Machine-learning estimates, not calculations

compound & space group & case & functional & remark & result \\
\hline
β-Si₃N₄ & - & Zr–C complex (Zr_Si–Cᵢ) & surrogate HSE06 hybrid DFT & shallow levels aren't counted & charge-state transition level (+2/+1) referenced to the VBM 0.98 eV \\
HfO2 & Pca21 & Ba on Hf's site next to interstitial H & surrogate HSE06 hybrid DFT & shallow levels aren't counted & charge-state transition level (-1/-3) referenced to the VBM 4.12 eV \\